# Properties predicted by machine learning for known or invented materials (not calculations)

The (010) surface of Sr2ZnSb2 [Ibam] (from the bulk band edges) was studied in ML-hybrid DFT (HSE06), where its IP equals 3.37 eV.